Machine-learned estimates follow: all values approximate what the named method would give, and none is a calculation or measurement. Some random noise has been added.

ML-estimated r2SCAN best-site segregation energy (interface minus semiconductor interior) for As on a host lattice site in the interfacial region of CoSi (FeSi type)/SiGe(001) (remark: an idealized interface): -0.7 eV.
What does ML-estimated r2SCAN give for the dopant segregation energy of one Pd atom in an interstitial position at an interface site in the Mo (bcc)/Ge(110) stack (remark: an idealized interface)? -2.8 eV.
The ML-estimated HSE06 prediction for the defect binding energy (pair and separate parts all uncharged, positive means bound) of Nb substituting for Ge immediately neighbouring one Ti atom in an interstitial position in germanium is 2.10 eV.
In the ML-estimated HSE06 description of interstitial F and Co substituting for Si side by side in SiGe, ordered as zinc blende (the real alloy is random), the association energy (energy released on pairing, with all species neutral) is 1.36 eV.
For an interstitial Ni atom adjacent to the Ni_i defect in BN (P63/mmc), the ML-estimated HSE06 binding energy (drop in energy from two distant neutral defects to one neutral pair) is about 1.95 eV.
The relaxed separation energy per unit area that ML-estimated r2SCAN assigns to the Sb(0001)/ZrO2-ended BaZrO3(001) (cubic perovskite structure) interface with Cl impurities at 2.4e14 cm⁻² (remark: not checked against measurements) is 0.4 J/m².
[ML-estimated r2SCAN] The interface segregation energy for the Pt/SiGe(110) heterointerface hosting an interstitial Al atom (remark: an idealized interface) is about -3.6 eV.
In the ML-estimated r2SCAN description of the Pd interstitial at the buried interface of Rh (fcc)-covered Ge(110) (remark: an idealized interface), the segregation energy per atom (most stable interface position minus a position inside the semiconductor) is -1.4 eV.
ML-estimated HSE06 puts the neutral binding energy (referenced to the two isolated neutral defects, positive if pairing is favoured) for substitutional Se on the Si site and an extra N atom between lattice sites in adjacent positions in the Si lattice at 1.2 eV.
The ML-estimated r2SCAN prediction for the solute segregation energy (energy with the dopant at its preferred interface site less that with it in the semiconductor) of the Ta_i defect at the plane of contact between Mo2C and Si(110) (remark: an idealized interface) is -2.31 eV.
For a complex of a single Co interstitial and an interstitial Ni atom at nearest-neighbour separation in zinc-blende ZnTe, the defect-pair binding energy (all species neutral, positive for attraction) at the ML-estimated HSE06 level of theory is about 1.2 eV.
